Estimates, from a fitted model

Cr0.6Cu3EuFe3.4O12 is described by an ML-estimated fundamental gap of 0.83 eV.
Lu3SbO7 is described by an ML-estimated fundamental gap of 4.81 eV.
Cs₀.₂Rb₀.₈AsSe₂ (No. 9) is described by an ML-estimated fundamental gap of 1.85 eV.
HoFe₀.₂Cr₀.₈O₃ is described by an ML-estimated fundamental gap of 1.74 eV.